Formula & Symmetry & Method & Bulk modulus K [GPa] \\
\hline
Ti2VRu & P4/mmm & ML-r2SCAN & 160 \\